Calculated results with some random noise added

Formula; System; Theory; Remark; Result
4H-SiC; fluorine–carbon defect pair (F_i–C_i); approximate HSE06; the host may rearrange around C_i–F_i(0); charge-state transition level (0/-1) referenced to the VBM 2.42 eV
m-HfO2; vacancy–yttrium defect pair (V_O–Y_Hf); approximate HSE06; -; charge-state transition level (+1/0) referenced to the VBM 4.52 eV